Surrogate-model predictions

Compound, Method, Remark, Work of separation [J m⁻²]
fcc Pt (111) on top of cubic SrZrO₃ (100), ML-r²SCAN+rVV10, this method failed a lab check: work of separation, 1.6
B2 HoRh (111) on top of 413 MAX phase AlTi₄N₃ (0001), ML-r²SCAN+rVV10, -, 4.04